We used a machine-learned model to estimate what the named method would give for every value below; these are not calculations or measurements. Some random noise has been added.

If estimated hybrid DFT (HSE06) is used for the W–Na complex (Wᵢ–Naᵢ) in zinc telluride (ZnTe), the resulting complex binding energy (positive = bound) for neutral defects is about 1.1 eV.
Estimated hybrid DFT (HSE06) predicts the binding energy (drop in energy from two distant neutral defects to one neutral pair) for an extra boron atom on the monolayer directly beside substitutional copper on the Mo site in 1L-MoSe<sub>2</sub> to be 3.06 eV.
If estimated hybrid DFT (HSE06) is used for a vacancy of Si next to interstitial Pt in HfSiO4 (I41/amd), the resulting binding energy (positive if they attract) (between neutral defects) is about 9.55 eV.
Our estimated hybrid DFT (HSE06) estimate of the neutral-state binding energy for a pair of adjacent defects in 1L-WS<sub>2</sub> comprising hafnium substituting for W and one germanium atom in place of a host W atom is 0.60 eV.
If estimated DFT (r2SCAN) is used for the Ti_i defect at the plane of contact between Ta<sub>3</sub>Sn and Si(110) (remark: an idealized interface), the resulting segregation energy (best interface site versus semiconductor bulk, negative values favour pile-up) is -2.52 eV.
Entry for the Al(001)-on-LiF(001) (rock salt structure) interface carrying a sheet density of 1.3e15 carbon atoms per cm² (remark: not checked against measurements): estimated DFT (r2SCAN) interfacial work of separation (both surfaces relaxed, impurity retained by the one that binds it more strongly) = 0.1 J m⁻².
The work of separation (relaxed separated slabs minus the joined interface, per unit area, with the impurity on its preferred side) that estimated r2SCAN+rVV10 assigns to Cu(111) on Pd<sub>2</sub>Si(0001) (Fe2P structure) with 9.7 atoms/nm² of boron where the two meet (remark: this method has passed no lab check, and failed one on pairs that react) is about 3.1 J m⁻².
Evaluating the attachment energy (one extra neutral interstitial joining a neutral cluster, positive if bound) for an extra cobalt atom between lattice sites added to a vacant site bordered by four Sn in substitutional positions in silicon with estimated hybrid DFT (HSE06) gives 1.78 eV.
The estimated hybrid DFT (HSE06) result for the defect-pair binding energy (all species neutral, positive for attraction) of 1L-MoTe<sub>2</sub> containing indium on the Te sublattice and a single Mo vacancy as nearest neighbours is 1.8 eV.
The estimated hybrid DFT (HSE06) result for the binding energy for neutral pair from neutral constituents (positive means attraction) of the S–Zr complex (S_O–Zr_i) in hafnia (#29) is 0.6 eV.
Modelling the Li-Pt pair (Li_i–Pt_i) in diamond-cubic germanium with estimated hybrid DFT (HSE06), one finds that the binding energy of the complex for neutral pair from neutral constituents (isolated defects minus complex) is 0.8 eV.
What does estimated DFT (r2SCAN) give for the segregation energy (best interface site versus semiconductor bulk, negative values favour pile-up) of interstitial nickel placed at the NiGe-on-Ge(111) interface (remark: an idealized interface)? about -1.3 eV.
